Approximate values: calculated results with some random noise added.

As for the W_Hf–Mg_Hf center in m-HfO₂ (remark: the host may rearrange around Mg_Hf–W_Hf(+2)), the E_b (positive means attraction) for Mg_Hf⁰ + W_Hf²⁺ ⇌ (Mg_Hf–W_Hf)²⁺ with approximate HSE06 comes out at 0.23 eV.
With approximate HSE06, the E_b (positive means attraction) for P_In⁰ + S_P¹⁺ ⇌ (P_In–S_P)¹⁺ for P on In's site next to S on P's site in zinc-blende InP (F-43m) is about 0.9 eV.
We report the approximate HSE06 E_b (positive means attraction) for Zn_Si¹⁻ + Fᵢ¹⁺ ⇌ (Zn_Si–Fᵢ)⁰ for the Fᵢ–Zn_Si center in diamond cubic Si as 1.44 eV.
System: the Si_Al–Li_Al center in w-AlN; functional: approximate HSE06; E_b (positive means attraction) for Li_Al²⁻ + Si_Al¹⁺ ⇌ (Li_Al–Si_Al)¹⁻: about 1.50 eV.
Method: approximate HSE06; property: E_b (positive means attraction) for E_F at the CBM; structure: the Ge_Y–Ge_Y center in cubic Y₂O₃ (remark: some electrons of Ge_Y–Ge_Y(-4) may be the host's own; the host may rearrange around Ge_Y–Ge_Y(-4); some electrons of Ge_Y(-3) may be the host's own); value: -0.63 eV.
Using approximate HSE06, we find that the E_b (positive means attraction) for E_F at midgap for the Zr_In–C_O center in bixbyite In₂O₃ (Ia-3) (remark: the host may rearrange around C_O–Zr_In(+5); C_O–Zr_In(+5) may not be converged; C_O(+6) may not be converged) is about -1.58 eV.
For the Hᵢ–Ge_C center in cubic C (Fd-3m) (remark: Ge_C–H_i(0) is lower with its parts further apart), the approximate r2SCAN E_b (positive means attraction) for Ge_C⁰ + Hᵢ⁰ ⇌ (Ge_C–Hᵢ)⁰ is -0.7 eV.
For the E_b (positive means attraction) for Ge_Si⁰ + In_Si⁰ ⇌ (Ge_Si–In_Si)⁰ for the In_Si–Ge_Si center in diamond cubic Si (remark: Ge_Si–In_Si(0) may not be converged), the approximate HSE06 value is about -0.3 eV.
For reference, the approximate HSE06 E_b (positive means attraction) for E_F at midgap for the Ge_La–Ge_La center in hexagonal La₂O₃ is about 0.20 eV.
The approximate r2SCAN result for the E_b (positive means attraction) for Li_Ga²⁻ + Hᵢ¹⁺ ⇌ (Li_Ga–Hᵢ)¹⁻ of the Hᵢ–Li_Ga center in wurtzite GaN is 2.4 eV.
For the Y_Hf–Ca_Hf center in m-HfO₂ (remark: the host may rearrange around Ca_Hf–Y_Hf(0); the host may rearrange around Ca_Hf(0)), the E_b (positive means attraction) for Ca_Hf⁰ + Y_Hf⁰ ⇌ (Ca_Hf–Y_Hf)⁰ expected from approximate PBE0 is 1.2 eV.
This section concerns the La_Zr–C_O center in monoclinic HfZrO₄ (Pc, chemically ordered alloy), whose E_b (positive means attraction) for C_O¹⁺ + La_Zr¹⁻ ⇌ (C_O–La_Zr)⁰ in approximate HSE06 is about 0.3 eV.
The table lists the approximate HSE06 E_b (positive means attraction) for Cl_S¹⁺ + V_S⁰ ⇌ (Cl_S–V_S)¹⁺ for the V_S–Cl_S center in cubic ZnS as about -0.11 eV.
When the Liᵢ–Li_Ga center in monoclinic Ga₂O₃ is treated with approximate PBE0, the E_b (positive means attraction) for Li_Ga²⁻ + Liᵢ¹⁺ ⇌ (Li_Ga–Liᵢ)¹⁻ is 1.94 eV.
